Estimates, from a fitted model

entry: NaIn₀.₈₃Ga₀.₁₇O₂ (R3̄m) | ML-estimated a lattice parameter | 3.43 Å
Furthermore, Cr₉Tl₂S₁₁ (R3̄) exhibits an ML-estimated lattice parameter a of 8.83 Å.
If I recall correctly, Sm₃N (Pm3̄m) has an ML-estimated a-axis length of 4.535 Angstrom.